# Values estimated by a neural network for real and hypothetical materials (not first-principles results)

When tetragonal Ag3 Cr1 Mg4 Pt8 Ru2 (space group I4/mmm) is calculated with ML-DFT (r2SCAN), the Drude plasma frequency is 3.7 eV.

When cubic Rh4 Sn4 V3 (space group I-43m) is calculated with ML-DFT (r2SCAN), the Drude plasma frequency is 1.5 eV.

We ran ML-DFT (r2SCAN) on hexagonal Al2 Cd1 Zr6 (space group P-62m) and found that its Drude plasma frequency is 3.4 eV.

We ran ML-DFT (r2SCAN) on CaLa2Mg (space group P4mm) and found that its Drude plasma frequency is 2.5 eV.

When orthorhombic Ag1 Au1 Ca3 (space group Cmcm) is calculated with ML-DFT (r2SCAN), the Drude plasma frequency is 4.5 eV.

We ran ML-DFT (r2SCAN) on orthorhombic Ca1 Hg4 Mg1 Pd18 (space group Fmmm) and found that its Drude plasma frequency is 4.0 eV.

We ran ML-DFT (r2SCAN) on hexagonal Mg1 Sn3 Zr5 (space group P6$_{3}$/mcm) and found that its Drude plasma frequency is 2.7 eV.

When orthorhombic Au1 Ba1 Ga2 Mg1 (space group Imm2) is calculated with ML-DFT (r2SCAN), the Drude plasma frequency is 4.4 eV.

We ran ML-DFT (r2SCAN) on Zr2Cu3 (space group P4/nmm) and found that its Drude plasma frequency is 3.0 eV.

We ran ML-DFT (r2SCAN) on tetragonal Au1 Rh9 Sc2 (space group P4/mmm) and found that its Drude plasma frequency is 4.7 eV.

When monoclinic Bi1 S2 Se3 Tl6 (space group C2/m) is calculated with ML-r2SCAN+rVV10, the Drude plasma frequency is 2.2 eV.

We ran ML-DFT (r2SCAN) on orthorhombic Ga1 O13 Re4 Ti5 (space group Cmcm) and found that its intraband plasma energy at the r2SCAN level is 1.5 eV.

We ran ML-r2SCAN+rVV10 on monoclinic Bi3 S2 Se2 (space group C2/m) and found that its Drude plasma frequency is 3.2 eV.

When orthorhombic Cu5 Ir1 Zr6 (space group Immm) is calculated with ML-DFT (r2SCAN), the Drude plasma frequency is 3.1 eV.

We ran ML-DFT (r2SCAN) on CrRh3As4 (space group Pm) and found that its Drude plasma frequency is 2.3 eV.

When trigonal As4 Lu1 Ni6 (space group P-3m1) is calculated with ML-DFT (r2SCAN), the Drude plasma frequency is 3.6 eV.